# Properties predicted by machine learning for known or invented materials (not first-principles results)

C32H34 in Pnma by ML-DFT (r2SCAN) -> conduction-band polaron binding energy 80 meV
ZrO2/Sc2O3-doped HfO2 glass (4.1 mol% ZrO2 and 2.6 mol% Sc2O3) by ML-r2SCAN+rVV10 (remark: a learned potential made the glass) -> average cation CN 6.43